# Neural-network predictions for known or invented materials (not calculations)

At the ML-r2SCAN+U level, triclinic SrCaNi(PO4)2 (P-1, #2) shows an incompressibility of 82 GPa.